Task: estimate the ML-r2SCAN result for CaRh in R-3m.
Answer: r2SCAN plasma frequency 3.5 eV

Task: estimate the ML-r2SCAN result for SrRhPd2B in P2/m.
Answer: ωp 3.1 eV